However they are worded, all statements below give machine-learned estimates of the named method's results, not calculations or measurements. Some random noise has been added.

In the case of an overlayer of Bi(0001) on Sc-ended aluminium diboride-type ScB2(0001) with 6.3 Cr atoms per square nanometre at the buried interface (remark: this method has passed no lab check, and failed one on pairs that react), the work of separation after relaxation from ML-estimated r2SCAN+rVV10 is 2.1 J/m2.
The short answer is that the ML-estimated HSE06 defect-defect binding energy for a single Se vacancy in the first coordination shell of the P_Zn substitutional defect in zinc-blende ZnSe (remark: all defects neutral) is 2.5 eV.
ML-estimated r2SCAN puts the work of separation after relaxation for In2O3(110) (bixbyite structure) covered first with S impurities at 1.2e15 cm⁻² and then with Sc(0001) (remark: not checked against measurements) at 4.4 J/m2.
Our ML-estimated r2SCAN estimate of the segregation energy per atom (most stable interface position minus a position inside the semiconductor) for Ga at a site normally held by Ge at the Ge(110) face beneath a layer of ZrNi2Ga (relaxed from COD 1522464) (remark: an idealized interface) is -0.3 eV.
Note on one Zr atom in an interstitial position placed at the Zn-on-Ge(001) interface (remark: an idealized interface): segregation energy per dopant atom with ML-estimated r2SCAN is -2.7 eV.
The pair binding energy (neutral charge states, negative if unbound) obtained with ML-estimated HSE06 for a single Zr atom replacing Ge immediately neighbouring Se occupying one Ge site in SiGe, ordered as zinc blende (the real alloy is random) is 1.47 eV.
In the ML-estimated HSE06 description of a monovacancy with one Sb and two Be substituted in its first shell in Si, the total binding energy (energy released on assembling the neutral cluster from isolated neutral defects) is about 4.76 eV.
Applied to NiAl(110)/Ti-ended TiB2(0001) (aluminium diboride structure) with C at a coverage of 1/3 ML between film and substrate (remark: not checked against measurements), ML-estimated r2SCAN gives the film-substrate work of separation (including relaxation, with the impurity remaining on the surface where it is more stable) as about 4.01 J/m².
In this work, the incremental interstitial binding energy for interstitial Ti held at a dopant-vacancy complex of composition Te2V in germanium (remark: all defects neutral) at the ML-estimated HSE06 level is 2.19 eV.
The table lists the ML-estimated r2SCAN+rVV10 relaxed work of separation for La(111) on Hf-ended SrHfO3(010) (orthorhombic perovskite structure) with 11.3 atoms of B per square nanometre where the two meet (remark: this method failed a lab check: a work of adhesion's change between two substrates) as about 1.0 J/m².
We consider one Ga atom in place of a host Si atom adjacent to one La atom in place of a host Ge atom in SiGe, ordered as zinc blende (the real alloy is random), for which the ML-estimated HSE06 pair stabilization energy (energy saved by combining two neutral defects into a neutral complex) is 0.98 eV.
Within ML-estimated HSE06, the pair binding strength (energy by which the neutral pair lies below its separate neutral constituents) for one Ni atom in an interstitial position immediately neighbouring a vacancy on the O sublattice in Si2N2O comes to about 3.9 eV.
The ML-estimated r2SCAN prediction for the segregation energy per atom (most stable interface position minus a position inside the semiconductor) of the Ir/Si(111) heterointerface hosting Ge substituting for Si (remark: an idealized interface) is about -0.5 eV.
In ML-estimated HSE06, the binding energy associated with the Nb_Si substitutional defect as a nearest neighbour of Na occupying one Si site in silicon (remark: all defects neutral) is 3.1 eV.
Turning to Ag occupying one In site and a vacancy left by a missing In atom on neighbouring sites in InGaAs2 (P-4m2), the ML-estimated HSE06 binding energy (cost of moving the two defects far apart, all species neutral) amounts to 0.27 eV.
According to ML-estimated r2SCAN, the segregation energy (minimum dopant energy over interface sites minus its energy within the semiconductor) for the B_i defect at the junction of NbIr and Si(110) (remark: an idealized interface) equals -2.9 eV.
The ML-estimated HSE06 value of the interstitial binding energy (relative to the existing neutral cluster and a distant neutral interstitial, positive if bound) for the Mo_i defect trapped by a complex of one vacancy and two S on adjoining lattice sites in Si is 2.4 eV.
